# Approximate values from a learned model for possibly hypothetical materials

ML-DFT (r2SCAN) predicts that MoB/ZnTe(110) has a specific interfacial energy of 1.9 J m⁻². ML-hybrid DFT (HSE06) predicts that Na2BiSbSe4 in Imma has an estimated E_gap of 1.4 eV. ML-DFT (r2SCAN) predicts that amorphous Si80Al16Y4 oxynitride with 7% N (remark: a learned potential made the glass) has a low-frequency dielectric constant of 5.0. ML-RPBE gives tetragonal Sc₂Co₅GaB₂ (110) in No. 127 a DFT-RPBE adsorption energy E_ads of N of -1.4 eV. ML-DFT (r2SCAN) predicts that SrVCeO6 in P-31c (remark: without LO-TO splitting) has a highest phonon wavenumber at q = 0 (without LO–TO splitting) of 730 cm⁻¹. an ML model of the study of adsorption in HSE06 (starting from r2SCAN's structures) gives trigonal Hf₅TiN₆ (101̄0) in No. 164 an E_ads of OH (HSE06) of -2.2 eV. ML-r2SCAN+U gives triclinic BiCo₂GaO₅ in No. 1 an incompressibility of 101 GPa. ML-r2SCAN+rVV10 gives amorphous germanium-antimony-tellurium-sulfur (45 at.% Ge, 18 at.% Sb, 20 at.% Te and 17 at.% S) (remark: a learned potential made the glass) an energy of formation ΔE_f of 0.0 eV per atom. ML-r2SCAN+rVV10 gives amorphous Si74Ca26 oxynitride with 22% N (remark: a learned potential made the glass) an energy of formation ΔE_f of -2.6 eV per atom. ML-r2SCAN+rVV10 predicts that Fm-3m Ag(100) on Pm-3m LaPb3(111) (remark: this method failed a lab check) has a work of separation (WoS) of 1.6 J m⁻². ML-DFT (r2SCAN) predicts that amorphous tin-arsenic-tellurium (18 at.% Sn, 56 at.% As and 26 at.% Te) (remark: a learned potential made the glass) has a low-frequency dielectric constant of 31. ML-DFT (r2SCAN) predicts that cubic SnPt₆Rh₃ (100) in No. 215 has a γ_surf of 1.9 J m⁻². ML-DFT (r2SCAN) predicts that monoclinic V₆RhAg₂ in No. 12 has an estimated E_gap of 0.0 eV. ML-DFT (r2SCAN) predicts that trigonal ordered In₀.₅Al₀.₅F₃ in No. 163 has a shear modulus G of 41 GPa. ML-hybrid DFT (HSE06) gives CH3N5OZn in Ibam an estimated E_gap of 5.3 eV. ML-DFT (r2SCAN) gives Ca2SiGeO6 in R3 (remark: without LO-TO splitting) a highest phonon wavenumber at q = 0 (without LO–TO splitting) of 792 cm⁻¹.